Machine-learning estimates for known or invented materials (not simulated directly)

Calculations on NiZnAl4 (P4/mmm) with ML-DFT (r2SCAN) yield a CIE L* of 72. With ML-DFT (r2SCAN), we obtain for Al1 Fe5 Si4 (P4/mmm) a CIE L* of 73. Calculations on Cu3 Pt3 Ti2 (Pmmm) with ML-DFT (r2SCAN) yield a CIE L* of 81. Calculations on Ag1 In3 Ti12 (P4/mmm) with ML-DFT (r2SCAN) yield a CIE L* of 78. Calculations on Hf1 Mg1 Zn6 (Amm2) with ML-DFT (r2SCAN) yield a CIE L* of 82. With ML-DFT (r2SCAN), we obtain for As1 Ca1 Nb3 Nd2 Ni2 (Pmc2<sub>1</sub>) a CIE L* of 77. Calculations on Sr3In2GaAu6 (R-3m) with ML-DFT (r2SCAN) yield a CIE L* of 84. Calculations on Al15 Ca4 Sc6 Sn2 Ti3 (P2/m) with ML-DFT (r2SCAN) yield a CIE L* of 78. With ML-DFT (r2SCAN), we obtain for Au7 Ge2 Zn1 (P-4m2) a CIE L* of 84. With ML-DFT (r2SCAN), we obtain for Mg3 Ni2 Si2 (Immm) a CIE L* of 79. Calculations on Cu1 Pd5 Ru4 (P4/mmm) with ML-DFT (r2SCAN) yield a CIE L* of 89. With ML-r2SCAN+rVV10, we obtain for Ge2Te (Ama2) a CIE L* of 75. Calculations on W6Mo5Pd (Immm) with ML-DFT (r2SCAN) yield a CIE L* of 81. With ML-DFT (r2SCAN), we obtain for YSn2Mg2Si2 (Cm) a CIE L* of 79. With ML-DFT (r2SCAN), we obtain for Ir6 Sc5 V1 (Immm) a CIE L* of 77. With ML-r2SCAN+rVV10, we obtain for Y2ThAg2Po5 (Cmcm) a CIE L* of 72. With ML-DFT (r2SCAN), we obtain for C3 In2 Nb5 (I422) a CIE L* of 76. Calculations on Ag1 Bi2 In1 (P4/mmm) with ML-r2SCAN+rVV10 yield a CIE L* of 87. With ML-r2SCAN+rVV10, we obtain for Bi2 Cu1 In1 (P4/mmm) a CIE L* of 88. Calculations on Al1 In6 Pd4 Sb1 (F-43m) with ML-DFT (r2SCAN) yield a CIE L* of 84. With ML-DFT (r2SCAN), we obtain for Ag4 Sc1 Se4 (I-42m) a CIE L* of 52. Calculations on Ag1 La2 Ru1 (Fm-3m) with ML-DFT (r2SCAN) yield a CIE L* of 80. With ML-DFT (r2SCAN), we obtain for In1 Pt2 Si1 Sr1 (P2<sub>1</sub>/m) a CIE L* of 82. Calculations on P1 Pd1 Sn2 (P4/mmm) with ML-DFT (r2SCAN) yield a CIE L* of 86.